Surrogate-model predictions

ML-r2SCAN+rVV10 predicts that the pseudobrookite-structured Ta3N5(110)–Cu(111) interface (remark: this method failed its lab check) has a work of separation of 1.54 J/m². ML-r2SCAN+rVV10 gives Fm-3m ThGe(100) on Fm-3m NaF(100) (remark: this method failed a lab check: work of separation) a work of separation of 0.48 J/m².